Estimated by a model fitted to DFT

gallium mononitride, complex of tellurium replacing nitrogen and a gallium interstitial
functional: ML-estimated HSE06
remark: shallow levels aren't counted
(+4/+2) level relative to the valence band maximum: 1.51 eV